Al₀.₃₇₅Ga₀.₆₂₅Sb/GaAs₀.₇₅Sb₀.₂₅, strained to InP (110) | ML-HSE06 with spin–orbit coupling (remark: this method failed a lab check) | hole barrier from the first layer into the second: 0.44 eV